# A fitted model's guesses for materials that may not exist

We ran ML-r2SCAN meta-GGA on AgMg6Ga (R-3) and found that its ρλ is 14.8 ×10⁻¹⁶ Ω m².

When Ce24Ag8B15Se5 (Fmm2) is calculated with ML-r2SCAN+rVV10, the v_F,rms is 1.14 ×10⁵ m/s.

We ran ML-HSE06 hybrid DFT on interstitial magnesium in MgBeSe2 (Pna21) (remark: further charges may be stable) and found that its charge-state transition level (+/0) under the CBM is 0.82 eV.

When MnRu2Ir (I4/mmm) is calculated with ML-r2SCAN meta-GGA, the ratio of absorption cross-section to particle volume for a small sphere suspended in water at wavelengths of 700 to 1350 nm is 2.55 μm²/μm³.